Machine-learning estimates, not calculations

Formula & Symmetry & Case & Method & Migration barrier [eV] \\
\hline
titania & P42/mnm & diffusion of interstitial Ni, rutile, q=+4 & surrogate HSE06 & 1.51 \\
zirconium orthosilicate & I41/amd & diffusion of interstitial Se, zircon-type, q=+4 & estimated r2SCAN & 1.42 \\
stannic oxide & P42/mnm & diffusion of interstitial K, rutile, q=+1 & ML-estimated HSE06 & 0.3 \\
aluminum arsenide & F-43m & P–vacancy pair moving on the As sublattice, zinc-blende, q=+1 & surrogate HSE06 & 2.52 \\
gallium(III) arsenide & F-43m & diffusion of interstitial Ta, zinc-blende, q=+5 & surrogate HSE06 & 2.55 \\
ZnS & F-43m & Al migration by the interstitial mechanism, zinc-blende, charge -1 & ML-predicted r2SCAN & 1 \\
zirconium dioxide & P21/c & diffusion of interstitial Ti, monoclinic, q=+3 & ML-predicted r2SCAN & 2.46 \\
silicon carbide & F-43m & As–vacancy pair moving on the C sublattice, 3C, q=-1 & ML-r2SCAN & 4.2 \\
hafnia & Pca21 & Fe–vacancy pair moving on the Hf sublattice, polar orthorhombic, q=-4 & ML-predicted r2SCAN & 2.44 \\
Cu2O & Pn-3m & Ga migration by the interstitial mechanism, cuprite, charge +1 & ML-predicted r2SCAN & 0.41 \\
lanthana & P-3m1 & Re–vacancy pair moving on the La sublattice, hexagonal, q=+1 & estimated HSE06 & 2.35 \\
zinc telluride & F-43m & diffusion of interstitial W, zinc-blende, q=+1 & ML-estimated HSE06 & 1.18 \\
gallium(III) nitride & P63mc & Cl–vacancy pair moving on the N sublattice, wurtzite, q=+1 & estimated r2SCAN & 4.41 \\
germania & P42/mnm & diffusion of interstitial Ba, rutile, q=+2 & ML-predicted r2SCAN & 1.65 \\
lithium tantalate & R3c & diffusion of interstitial Ga, rhombohedral, q=+1 & ML-r2SCAN & 1.21 \\
GaP & F-43m & As migration by the interstitial mechanism, zinc-blende, charge +3 & ML-predicted r2SCAN & 1.54 \\